At the ML-r2SCAN level, the (116) surface of Mn$_{2}$RuGe (P4/mmm, #123) shows a vacuum work function of 4.32 eV.
At the ML-HSE06+SOC level, In$_{0.5625}$Al$_{0.4375}$As$_{0.0625}$P$_{0.9375}$/Zn$_{0.5625}$Mg$_{0.4375}$S$_{0.75}$Se$_{0.25}$ on GaP(001) (remark: this method failed a lab check) shows a CBM of the second layer relative to the first layer of 0.30 eV.
At the ML-r2SCAN with HSE06's shift level, amorphous 36.4La$_{2}$O$_{3}$–18.6Y$_{2}$O$_{3}$–24.8ZrO$_{2}$–20.2HfO$_{2}$ (mol%) (remark: a learned potential made the glass; this method failed a lab check) shows an estimated Tauc gap of 5.23 eV.
At the ML model of a dielectric-dependent hybrid+SOC level, β-In$_{0.5}$Al$_{1.5}$O$_{3}$/β-Al$_{0.75}$In$_{0.5}$Ga$_{0.75}$O$_{3}$ on β-Al$_{0.5}$In$_{0.5}$GaO$_{3}$(010) (remark: this method failed a lab check) shows a VBM of the first layer relative to the second layer of -0.25 eV.
At the ML-r2SCAN with HSE06 band edges level, NiSb2 on F-terminated diamond(001) (remark: this method failed a lab check) shows an electron injection barrier of 1.59 eV.
At the ML-r2SCAN+rVV10 with HSE06 band edges level, rhombohedral BaTiF$_{6}$(01$\bar{1}$2) covered by HfO$_{2}$(100) (Pca2$_{1}$) shows a VBM of the film relative to the substrate of 2.43 eV.
According to ML-r2SCAN, the (101) surface of FePd (iron palladium) (P4/mmm, #123) has a r²SCAN adsorption energy of H of -0.51 eV.
At the ML-r2SCAN+U level, RbFe(CO$_{3}$)$_{2}$ (R$\bar{3}$, #148) shows a CBM effective mass of 7.2 m_0.
At the ML-r2SCAN+rVV10 level, CuZn(110) on W2C(101) (ζ-Fe2N structure) (remark: this method failed a lab check) shows an interfacial cleavage energy of 3.18 J/m².
At the ML-PBEsol level, CoMn$_{2}$Se$_{4}$ (C2/m, #12) shows an intrinsic resistivity at 300 K of 83 μΩ cm.
At the ML-r2SCAN+rVV10 level, amorphous Sb$_{27}$Ge$_{21}$S$_{52}$ (remark: a learned potential made the glass) shows a formation energy per atom (E$_{form}$) of -0.17 eV atom⁻¹.
According to ML-r2SCAN with HSE06's shift, amorphous 72.7ZrO$_{2}$–21.2Ta$_{2}$O$_{5}$–6.1SrO (mol%) (remark: a learned potential made the glass; this method failed a lab check) has an estimated Tauc gap of 4.88 eV.
At the ML-r2SCAN level, the (100) surface of Sc$_{2}$Nb$_{5}$Ga$_{3}$Al$_{20}$ (Cmmm, #65) shows a vacuum work function of 4.22 eV.
According to ML-r2SCAN+rVV10 with HSE06 band edges, Pb(111) on LaAlO3(10−10) (rhombohedral perovskite structure) has an electron injection barrier of 1.59 eV.
According to ML-r2SCAN, Nb as a dilute alloying solute in bcc elemental tantalum has an enthalpy of dissolution of the solute from its elemental form of 0.06 eV.
At the ML-r2SCAN level, La$_{12}$Al$_{5}$Ga$_{15}$Ni$_{4}$ (R$\bar{3}$, #148) shows a formation enthalpy of -0.62 eV atom⁻¹.